Estimates for ideal, clean interfaces

At the estimated r2SCAN+rVV10 level, Pm-3m Pd3Sn(100) on P63/mmc Mg(0001) shows an ideal work of separation of 3.4 J m-2.

According to estimated r2SCAN+rVV10, Cu₆Sn₅ (100)/Nb₅Se₄ (100) has an ideal work of separation of 0.8 J m-2.